Formula & Symmetry & System & Method & Result \\
\hline
VTiB4 (10-12) & P6/mmm & - & ML-DFT (r2SCAN) & E_ads(Cl) from r2SCAN -1.8 eV \\
Pt6Au3Ga2 & P321 & (10-10) surface & ML-RPBE & DFT-RPBE adsorption energy E_ads of O 1.7 eV \\
RuPd (110) & Pm-3m & - & an ML model of the study of adsorption in HSE06 (starting from r2SCAN's structures) & HSE06 adsorption energy of H -0.7 eV \\
AlV2N (10-10) & P63/mmc & - & ML-DFT (r2SCAN) & E_ads(H) from r2SCAN -0.4 eV \\
SnNi2Tb2 (201) & P4/mbm & - & ML-DFT (r2SCAN) & E_ads(O) from r2SCAN -1.9 eV \\
Cd3Tb (0001) & P63/mmc & - & ML-DFT (r2SCAN) & E_ads(Cl) from r2SCAN -2.4 eV \\
InSbO2 (0001) & P63/mmc & - & ML-RPBE & adsorption energy of CO calculated with the RPBE functional -0.1 eV \\
YRh2B2 & Fddd & (111) surface & ML-RPBE & DFT-RPBE adsorption energy E_ads of N -0.9 eV \\
Zr3HfO & Cmcm & (130) surface & an ML model of the study of adsorption in HSE06 (starting from r2SCAN's structures) & HSE06 adsorption energy of H -1.4 eV \\
Mn2Sr2O7 (111) & Fd-3m & - & ML-DFT (r2SCAN) & adsorption energy of CH3 calculated with the r²SCAN functional -0.6 eV \\
Os3PuB2 (30-31) & P6/mmm & - & ML-RPBE & DFT-RPBE adsorption energy E_ads of N -1.3 eV \\
Bi2Hf (111) & Fddd & - & ML-RPBE & DFT-RPBE adsorption energy E_ads of H -0.2 eV \\
Nb2TiYS6 (10-10) & P6322 & - & ML-BEEF-vdW, on RPBE's structures & ΔE_ads of H* (DFT, BEEF-vdW) -0.6 eV \\
Sr2Y2Pb3Se8 & Pm & (100) surface & ML-DFT (r2SCAN) & E_ads(H) from r2SCAN 0.9 eV \\
Zr3Ce7O20 (21-2) & P-1 & - & an ML model of the study of adsorption in HSE06+D4 (starting from r2SCAN+rVV10's structures) & adsorption energy ΔE_O calculated with HSE06+D4 3.2 eV \\
TiNi3Si5 (001) & C2 & - & ML-RPBE & DFT-RPBE adsorption energy E_ads of H -0.2 eV \\
TiMg4N6 & Cmcm & (001) surface & an ML model of the study of adsorption in HSE06 (starting from r2SCAN's structures) & HSE06 adsorption energy of H -0.8 eV \\
Ag (100) & Fm-3m & - & ML-RPBE & DFT-RPBE adsorption energy E_ads of H 0.4 eV \\
TiNi2TeO6 (100) & Pc & - & ML-RPBE & adsorption energy of OOH calculated with the RPBE functional 4.1 eV \\
Si24PoSe47 (001) & P1 & - & ML-RPBE & DFT-RPBE adsorption energy E_ads of C 4.3 eV \\
Sn2AuZr6 (10-10) & P-62m & - & ML-RPBE & DFT-RPBE adsorption energy E_ads of H -1.1 eV \\
Ga3Si (111) & Pm-3m & - & ML-DFT (r2SCAN) & E_ads(F) from r2SCAN -0.8 eV \\
ScC (100) & Fm-3m & - & ML-RPBE & DFT-RPBE adsorption energy E_ads of S -2.3 eV \\
ZrFeIr & Imma & (001) surface & ML-DFT (r2SCAN) & E_ads(O) from r2SCAN -2.4 eV \\